Output of a DFT surrogate for possibly hypothetical materials.

With ML-r2SCAN+rVV10 with HSE06 band edges, we obtain for La2Zr2O7(110) (Fd-3m) on a PtF4(110) (Fdd2) substrate a barrier height for holes going from the film to the substrate of 0.72 eV.
With ML-HSE06, on the structure from r2SCAN+U, we obtain for NiMo2O7 (P2/c, #13) an ion-clamped dielectric constant of 4.80.
With ML-DFT-r2SCAN, we obtain for InTa on amorphous Al2O3 with 7 O/nm² between them (remark: a learned potential made the glass) an unrelaxed work of separation of 2.02 J/m2.
Calculations on a (100)-oriented ZrOTe surface (P4/nmm, #129) with ML-r2SCAN+rVV10 yield a surface energy per unit area of 0.78 J/m2.
Calculations on the (112) surface of IrAu2Zn5 (I4/mmm) with ML-DFT (LDA) yield a surface energy per unit area of 1.34 J/m2.
Calculations on Zn0.75Cd0.25S0.8125Se0.1875/In0.5Ga0.5As0.1875P0.8125 on a (001) GaAs substrate with ML-HSE06 with spin–orbit coupling (remark: this method failed a lab check) yield a barrier height for electrons going from the first layer to the second layer of 0.06 eV.
With ML-DFT-r2SCAN, we obtain for (Al,Sm)Ox-inserted amorphous SiO2/HfO2 at a cation dose of 10.9×10¹⁴ cm⁻² (50% Al, 50% Sm) (remark: a learned potential made the glass; this method failed a lab check; the HfO2 is largely crystalline) a threshold voltage shift ΔVth of -0.253 V.
With ML-DFT-r2SCAN, we obtain for amorphous H38N23O17Si22 (ρ = 2.212 g/cm³) (remark: a learned potential made the glass) a zero-frequency dielectric constant of 5.11.
Calculations on the (010) surface of Ti4Zn3Al (Pmmm) with ML-DFT-r2SCAN yield a surface energy per unit area of 1.85 J/m2.
With ML-DFT-r2SCAN, we obtain for Sr4CeLu2SnO11 (P2_1/c, #14) a static dielectric constant ε0 of 19.2.
With ML-DFT-r2SCAN, we obtain for the (0001) surface of Y3InO6 (R-3) an ionization energy of 5.14 eV.
With ML-DFT-r2SCAN, we obtain for Tl2UO4 (Cmce) a bulk modulus B of 36.9 GPa.
With ML-DFT-r2SCAN, we obtain for the dilute limit of Y doping in bct indium an enthalpy of solution from the pure element of -1.50 eV.
With ML-r2SCAN+rVV10, we obtain for a (10-14)-oriented CsAlSe2 surface (R-3m, #166) an ionization energy of 4.41 eV.
Calculations on Rb3AlF6 (I4/m, #87) with ML-DFT-r2SCAN yield an estimated bandgap energy of 7.28 eV.
Calculations on Ca4Al6O13(100) (I-43m) contacted by Zr(0001) (P6_3/mmc) with ML-r2SCAN+rVV10 with HSE06 band edges (remark: this method failed a lab check) yield a φBn of 0.98 eV.
With ML-DD-RSH-CAM, we obtain for a Sb_Ge center in cadmium germanium nitride (CdGeN2) (I-42d, #122) (remark: further charges may be stable) an E(+/0) - E_VBM of 2.27 eV.
With ML-r2SCAN+rVV10, we obtain for amorphous As37Sb25Se38 (remark: a learned potential made the glass) an E of 21.0 GPa.
Calculations on a (100)-oriented CaRh2Bi2 surface (P4/nmm, #129) with ML-r2SCAN+rVV10 yield a work function Φ of 3.97 eV.
Calculations on amorphous Ag16As28Si34Te22 with ML-r2SCAN+rVV10 (remark: a learned potential made the glass) yield a density (d) of 5.28 g/cm³.
Calculations on MgTe2(100) (Pa-3) on a WSe2(0001) (P6_3/mmc) substrate with ML-r2SCAN+rVV10 with HSE06 band edges yield a barrier height for holes going from the film to the substrate of -0.36 eV.
Calculations on Ba2Lu (P4_2/mnm, #136) with ML-DFT-r2SCAN yield an estimated bandgap energy of 0.00 eV.
Calculations on Ba2PuTe4 (I4/mmm, #139) with ML-HSE06 with spin-orbit coupling where it matters, over all directions yield an average electron effective mass of 3.0 m0.
Calculations on amorphous B38Si37Ge25 oxide with ML-r2SCAN+rVV10 (remark: a learned potential made the glass) yield a density (d) of 2.49 g/cm³.